Surrogate-model predictions

monoclinic HfO2, Nb occupying one Hf site immediately neighbouring one Zr atom in place of a host Hf atom
functional: ML-estimated HSE06
energy lowering upon pairing, Nb_Hf(0) + Zr_Hf(0) → Nb_Hf–Zr_Hf(0): 0 eV

silicon, P on Si's site next to interstitial K
functional: ML-estimated HSE06
Fermi-level-dependent binding energy at the conduction band's bottom: 0.08 eV

beta-Si3N4 (P63/m), complex of an As atom occupying a N site and Si at a N site
functional: ML-predicted HSE06
Fermi-level-dependent binding energy at the valence band's top: 0.45 eV

wurtzite ZnO (P63mc), Re_Zn-V_O complex
functional: ML-estimated HSE06
energy released by the reaction Re_Zn(+1) + v_O(0) → Re_Zn–v_O(+1): 0.19 eV

4H-SiC, Cl_C-Sc_C pair
functional: ML-predicted HSE06
complex binding energy for total charge -1: 0.62 eV

wurtzite GaN (P63mc), first-neighbour pair formed by one Be atom in an interstitial position and the Sn-on-Ga substitution
functional: surrogate HSE06
fixed-charge binding energy (q = +1): 0.06 eV

HfZrO4 (Pc), La_Hf-P_Hf pair, an ordered alloy
functional: surrogate HSE06
pair binding energy (La_Hf(-1) + P_Hf(-3) → La_Hf–P_Hf(-4)): 0.07 eV

zinc-blende BN, Cu_B substitution next to interstitial Fe
functional: estimated HSE06
Fermi-level-dependent binding energy at the conduction band's bottom: 0.81 eV

zinc-blende GaAs (F-43m), Si_Ga-Y_Ga complex
functional: ML-estimated HSE06
binding energy (positive if they attract) (Fermi level at the conduction band's bottom): 0.08 eV